crystal	symmetry	system	method	remark	result
CaB<sub>2</sub>C<sub>2</sub>	I4/mcm, tetragonal	P-for-C substitution	ML-HSE06	further charges may be stable	donor ionization energy (1+/0) 0.01 eV
Re (0001) deposited on HfGeO<sub>4</sub> (001) (scheelite type)	-	-	ML-r2SCAN+rVV10	-	vertical distance across the interface 1.60 Å
RaGa4Sb2O12	I4/m	at 300 K	ML-r2SCAN	-	Wigner coherence term as a percentage of total κ<sub>L</sub> 7.8
Cs<sub>2</sub>La<sub>2</sub>PuS<sub>6</sub>	C2/m, monoclinic	-	ML-r2SCAN+SOC	-	conduction-band spin-splitting constant α 0.0000 eV Å
La<sub>2</sub>AgRu<sub>2</sub>	P3m1, trigonal	-	ML-r2SCAN	-	R(450 nm) 54.9 %
Sc<sub>4</sub>Fe<sub>2</sub>Sb<sub>3</sub>As<sub>6</sub>	P4/mmm, tetragonal	-	ML-r2SCAN	-	cohesive energy including spin-orbit coupling 4.02 eV/atom
TiN (100) on a GeF<sub>2</sub> (100) substrate	-	-	ML-r2SCAN+rVV10	-	potential step due to the interface dipole -0.97 eV
Cs<sub>4</sub>Y<sub>5</sub>P<sub>2</sub>W<sub>2</sub>O<sub>19</sub>	P2<sub>1</sub>2<sub>1</sub>2<sub>1</sub>, orthorhombic	-	ML-r2SCAN	-	valence-band density-of-states effective mass 9.6 m_e
Y<sub>4</sub>B<sub>3</sub>	Pmmm, orthorhombic	-	ML-r2SCAN	-	E<sub>coh</sub> 5.33 eV/atom
SrMoS<sub>3</sub>	C222<sub>1</sub>, orthorhombic	-	ML-r2SCAN+U and PBEsol+U	-	maximum clamped-film piezoelectric constant e<sub>31</sub>,f 0.328 C/m²
Sn<sub>4</sub>SbTe<sub>3</sub>	Cmmm, orthorhombic	-	ML-r2SCAN+rVV10	-	cohesive energy including spin-orbit coupling 2.96 eV/atom
YSc<sub>6</sub>Nb<sub>2</sub>Se<sub>12</sub>	Fm-3m, cubic	-	ML-r2SCAN	-	universal anisotropy 0.32
As<sub>0.12</sub>Sb<sub>0.11</sub>Te<sub>0.48</sub>Se<sub>0.29</sub> glass	-	-	ML-r2SCAN+rVV10	a learned potential made the glass	average coordination number 2.4
GaNi<sub>2</sub>Cu	Pmmn, orthorhombic	-	ML-r2SCAN	-	vibrational free energy F<sub>vib</sub> at T = 1000 K -357 meV/atom
Ba<sub>2</sub>Lu<sub>3</sub>C<sub>4</sub>	R3m, rhombohedral	-	ML-r2SCAN	-	total density of states (TDOS) at E<sub>F</sub> 0.507 per eV per atom
MgSnAsSb	Cc, monoclinic	-	ML-GW (G0W0 from r2SCAN)	-	estimated lowest direct bandgap 1.05 eV
Rh2BaSb	I4/mmm	-	ML-r2SCAN	-	E 76 GPa
Nb<sub>2</sub>InPO<sub>9</sub>	P-1, triclinic	-	ML-r2SCAN	-	ε<sub>0</sub> − ε<sub>∞</sub> 13.0
RbRh<sub>5</sub>Se<sub>8</sub>	C2/m, monoclinic	temperature: 300 K	ML-r2SCAN	-	specific-heat-weighted anharmonic phonon linewidth in percent of frequency 2.03
Sb3PS6	Pmc21	-	ML-r2SCAN+rVV10 and r2SCAN	-	maximum clamped-film piezoelectric constant e<sub>31</sub>,f 0.58 C/m²
MgSb<sub>2</sub>Te<sub>4</sub>	C2/m, monoclinic	-	ML-r2SCAN+rVV10 and r2SCAN	-	highest LO frequency of the IR-active modes 232 cm^-1
Sr<sub>6</sub>Ga<sub>2</sub>Si<sub>3</sub>Se<sub>8</sub>S<sub>6</sub>	Ama2, orthorhombic	-	ML-r2SCAN+rVV10 and r2SCAN	-	dimensionless Fröhlich coupling strength for electrons 2.13
Rb6Sc2HgBi2Se10	P2/m	-	ML-r2SCAN shifted to the HSE06 gap+SOC	-	birefringence in the long-wavelength limit 0.35
AgSeO4	Pnma	-	ML-r2SCAN	-	summed IR intensity ΣI_IR 3883 km/mol